Rough figures, taken from calculations and perturbed at random.

Q: What is the approximate HSE06 with spin–orbit coupling CBM of In₀.₆₈₇₅Ga₀.₃₁₂₅P relative to AlP₀.₇₅Sb₀.₂₅ for the interface of AlPSb (Sb fraction 0.25) with InGaP (In fraction 0.6875), (110) orientation, at the in-plane lattice constant of GaAs? A: about 0.33 eV.
With the approximate DFT (r2SCAN) functional, the segregation energy from bulk GaSb for N in place of Sb at the interface of InAs on GaSb(001) (1.33×10¹⁴ per cm²) works out to -0.4 eV.
According to approximate hybrid DFT (HSE06), the interfacial segregation energy (Si bulk reference) for an interstitial Cl atom at the Si₀.₇₅Ge₀.₂₅-on-Si(110) interface (incorporated dose: 1.19x10^14 at/cm2) (remark: the alloy is an ordered stand-in) equals about -0.10 eV.
For the P-3m1 PtTe₂ (0001)/I-4 Ni₃P (110) interface, the ideal work of separation (W_sep) at the approximate r2SCAN+rVV10 level of theory is 1.77 J/m2.
In the case of substitutional N on Ge or Si sites at the Si₀.₅Ge₀.₅/Ge(001) interface (incorporated dose: 1.55x10^14 at/cm2) (remark: another sort of site lies lower; the alloy is an ordered stand-in), the interfacial segregation energy (Ge bulk reference) from approximate DFT (r2SCAN) is about -0.4 eV.
Using approximate r2SCAN (VASP, unrelaxed, k points: 2), we find that the bulk-to-site segregation energy for substitutional B on Si site 2 (1 Ti and 4 Si neighbors) in layer 2 of the a-Ti₀.₅₀Si₀.₅₀/Si interface (sample 26) is about -1.0 eV.
This section concerns Nb substituting for Hf next to an O vacancy (Nb_{Hf}–V_{O}) in monoclinic HfO₂, whose (3-/2-) charge transition level below the CBM in approximate hybrid DFT (HSE06) is about 0.5 eV.
In this work, the energy of vacancy formation for Si migration by the vacancy mechanism in Mo (Im-3m, bcc, on Mo's site, paired with a vacancy of Mo) at the approximate DFT (r2SCAN) level is about 2.7 eV.
For reference, the approximate hybrid DFT (HSE06) 3D migration barrier for migration of the Si interstitial in rhombohedral LiTaO₃ (q = +4) is 2.64 eV.
Note on V_{O}-mediated Cl_{O} diffusion in rhombohedral LiTaO₃ (q = +3) (remark: The guest and the vacancy have formal charges of one sign, so they may repel, and be kept together only by the definition): upper limit of the migration energy for three-dimensional diffusion with approximate DFT (r2SCAN) is 1.7 eV.
